Estimated by a model fitted to DFT

cubic ZnS in F-43m, no. 216, migration of the Ti interstitial, zinc-blende, q = +1 by ML-estimated r²SCAN => migration barrier 1.1 eV
ZnSe in F-43m, Ta migration by the interstitial mechanism, zinc-blende, charge +2 by ML-predicted r²SCAN => migration barrier 1.27 eV
Ge in Fd-3m, Cd migration by the vacancy mechanism, diamond-cubic, on Ge's site, paired with a vacancy of Ge, charge 0 by ML-estimated r²SCAN => migration barrier 1.27 eV
cubic BAs in F-43m, no. 216, migration of the Au interstitial, zinc-blende, q = +1 by ML-estimated r²SCAN => migration barrier 1.15 eV
hexagonal BeO in P63mc, no. 186, migration of the Fe interstitial, wurtzite, q = +3 by ML-predicted r²SCAN => migration barrier 1.89 eV
TiN, Ti-vacancy-assisted migration of Ti-site Sr by ML-predicted r²SCAN => migration barrier 4.13 eV
tetragonal SnO in P4/nmm, no. 129, migration of the Fe interstitial, tetragonal, q = 0 by ML-estimated r²SCAN => migration barrier 0.69 eV
orthorhombic NiSi in Pnma, no. 62, Si-vacancy-assisted migration of Si-site Ge, orthorhombic by ML-predicted r²SCAN => migration barrier 1.61 eV
hexagonal WSe2 in P63/mmc, no. 194, migration of the Sr interstitial, bulk 2H, q = +2 by ML-estimated r²SCAN => migration barrier 1.62 eV
GaP, migration of the Ta interstitial, q = +1 by ML-predicted r²SCAN => migration barrier 1.6 eV
cubic NiSi2 in Fm-3m, no. 225, Si-vacancy-assisted migration of Si-site Ag, fluorite-type by ML-estimated r²SCAN => migration barrier 1.78 eV
trigonal La2O3 in P-3m1, no. 164, migration of the Br interstitial, hexagonal, q = -1 by ML-predicted r²SCAN => migration barrier 0.9 eV